Estimated by a model fitted to DFT

When C on Si's site next to interstitial Ge in zinc-blende SiGe (space group F-43m) (an ordered alloy) is calculated with estimated HSE, the binding energy of the complex (> 0 is attractive) for neutral defects is 1.02 eV. When the (Ta_Ga + Ti_Ga) complex in ZB gallium(III) arsenide is calculated with surrogate HSE, the binding energy of the complex (> 0 is attractive) for p-type limit, EF = Ev is -0.53 eV. We ran ML-predicted HSE on Al on As's site next to Lu on Al's site in zinc-blende AlAs (space group F-43m) and found that its binding energy of the complex (> 0 is attractive) for p-type limit, EF = Ev is 0.57 eV. We ran surrogate HSE on the (Sc_Sn + V_Sn) complex in rutile stannic oxide (remark: shallow levels aren't counted) and found that its E(2-/1-) - E_VBM is 2.43 eV. When migration of the iron interstitial in β-silicon nitride (space group P63/m) (triply positive) is calculated with estimated r²SCAN, the migration barrier is 0.4 eV. When migration of the ruthenium interstitial in bulk 2H-molybdenum disulphide (space group P63/mmc) (doubly positive) is calculated with estimated r²SCAN, the migration barrier is 1.44 eV. We ran ML-estimated r²SCAN on migration of the molybdenum interstitial in zircon-type hafnium orthosilicate (space group I41/amd) (singly positive) and found that its migration barrier is 0.79 eV. We ran ML-predicted HSE on the (C_i + Fe_i) complex in monoclinic zirconium dioxide (space group P21/c) and found that its binding energy of the complex (> 0 is attractive) for (C_i-Fe_i)′ formed from C_i′′ + Fe_i^{•} is 1.33 eV. We ran ML-predicted HSE on the (P_In + Mn_i) complex in ZB indium(III) phosphide (remark: shallow levels aren't counted) and found that its E(0/1+) - E_VBM is 1.14 eV. When I on O's site next to N on O's site in monoclinic HfO2 (space group P21/c) is calculated with ML-estimated HSE, the binding energy of the complex (> 0 is attractive) for (I_O-N_O)^{••••••} formed from I_O^{•••} + N_O^{•••} is 0.26 eV. When Fe on Al's site next to Ti on Al's site in alpha-Al2O3 (space group R-3c) is calculated with estimated HSE (remark: shallow levels aren't counted), the E(2-/1-) - E_VBM is 6.75 eV. We ran surrogate HSE on the (Mg_Al + Sr_Al) complex in wurtzite aluminum nitride (space group P63mc) (remark: shallow levels aren't counted) and found that its E(0/1+) - E_VBM is 0.58 eV. We ran ML-predicted HSE on the (Zn_Si + Na_i) complex in alpha-quartz silicon dioxide and found that its binding energy of the complex (> 0 is attractive) for (Zn_Si-Na_i)^{•} formed from Zn_Si^{×} + Na_i^{•} is 0.67 eV. We ran surrogate HSE on the (P_Hf + V_Hf) complex in HZO (HfZrO4) (space group Pc) (atomically ordered alloy) (remark: shallow levels aren't counted) and found that its E(5-/3-) - E_VBM is 4.96 eV. We ran ML-estimated HSE on the (Cr_i + Li_i) complex in rhombohedral perovskite LAO (remark: shallow levels aren't counted) and found that its E(4+/5+) - E_VBM is 0.55 eV. We ran ML-predicted HSE on diffusion of the Mo_Si-V_Si complex in 4H-silicon carbide (space group P63mc) (net charge 0) and found that its migration barrier is 5.73 eV. We ran ML-predicted HSE on Lu on W's site next to Ta on W's site in 2H-WSe2 (space group P63/mmc) and found that its binding energy of the complex (> 0 is attractive) for (Lu_W-Ta_W)′′ formed from Lu_W′ + Ta_W′ is -0.46 eV. We ran ML-r²SCAN on diffusion of the Te_F-V_F complex in orthorhombic yttrium trifluoride (space group Pnma) (net charge 0) and found that its migration barrier is 1.72 eV. When the (Zr_Zn + H_i) complex in zinc blende ZnS (space group F-43m) is calculated with ML-estimated HSE, the binding energy of the complex (> 0 is attractive) for n-type limit, EF = Ec is 0.1 eV. When the (Zr_La + Mn_i) complex in hexagonal lanthana (space group P-3m1) is calculated with ML-estimated HSE, the binding energy of the complex (> 0 is attractive) for (Zr_La-Mn_i)^{•} formed from Zr_La^{•} + Mn_i^{×} is 0.53 eV. When interstitial Co next to interstitial F in wurtzite GaN (space group P63mc) is calculated with estimated HSE, the binding energy of the complex (> 0 is attractive) for (Co_i-F_i)^{••} formed from Co_i^{••} + F_i^{×} is 1.36 eV. When the (La_In + Sc_Ga) complex in IGZO (InGaZnO4) (space group P2/m) (atomically ordered alloy) is calculated with estimated HSE, the binding energy of the complex (> 0 is attractive) for (La_In-Sc_Ga)^{×} formed from La_In^{×} + Sc_Ga^{×} is 0.04 eV. When K on In's site next to interstitial F in bixbyite In2O3 (space group Ia-3) is calculated with estimated HSE, the binding energy of the complex (> 0 is attractive) for (K_In-F_i)′′ formed from K_In′ + F_i′ is 0.76 eV. When P migration by the vacancy mechanism in SrTiO3 (space group I4/mcm) (tetragonal, on O's site, paired with a vacancy of O, charge +1) is calculated with surrogate r²SCAN, the migration barrier is 1.27 eV.